ML estimates for materials that may not exist (not calculations).

| crystal | space group | system | theory | remark | result |
|---|---|---|---|---|---|
| Ba3Ni6O16Rb6Si2 | Ibam | - | ML-DFT-r2SCAN | - | m_h* 11.1 m0 |
| Ag3O3Sb | C2/m | - | ML-r²SCAN+rVV10 | - | predicted band gap E_g 0.26 eV |
| K3STaTe3 | R3m | - | ML-r²SCAN+rVV10 | - | conduction-band effective mass 1.15 m0 |
| Re(0001)–sinoite-structured Si2N2O(110) interface | - | - | ML-r²SCAN+rVV10 with HSE06 band edges | - | n-SBH 4.09 eV |
| Al6F22Ho2KO3 | P-1 | - | ML-DFT-HSE06 | - | ε_inf 2.17 |
| Sb2Te(0001) on Gd2O3(110) | - | - | ML-r²SCAN+rVV10 with HSE06 band edges | this method failed a lab check; 4f levels left out | n-SBH 2.83 eV |
| ZnSSe (Se fraction 0.625)–GaAsP (P fraction 0.4375) heterointerface on a (110) InSb substrate | - | - | ML-HSE06 + SOC | this method failed a lab check | conduction band offset of GaAs0.5625P0.4375 with respect to ZnS0.375Se0.625 -0.21 eV |
| P42/n Nb3Si(100) on Fm-3m CoO(100) | - | - | ML-r²SCAN+rVV10 with HSE06 band edges | this method failed a lab check | n-SBH 2.04 eV |
| Y3Au8Ca3 | C2/m | - | ML-DFT-r2SCAN | - | predicted band gap E_g 0.00 eV |
| CaF5Sb | P2_1/c | (100) facet, from the bulk band edges | ML-DFT-HSE06 | - | valence band maximum below the vacuum level 7.76 eV |
| CrB contact on ZnO(10-10) | - | - | ML-r²SCAN with HSE06 band edges | this method failed a lab check | n-SBH -0.10 eV |
| tetragonal MoO2(001) on K2Te(111) | - | - | ML-r²SCAN+rVV10 with HSE06 band edges | this method failed a lab check | n-SBH 1.01 eV |